Hi all, just a reminder that the ML-estimated tensile modulus of Sn$_{8.3}$Ni$_{4}$Sb$_{3.7}$ (tin nickel antimonide) is 95 gigapascals. Hi all, just a reminder that the ML-estimated tensile modulus of Ni$_{0.5}$V$_{0.5}$C (nickel vanadium carbide) is 410 gigapascals. Hi all, just a reminder that the ML-estimated tensile modulus of ZrC$_{0.768}$N$_{0.192}$ is 411 gigapascals.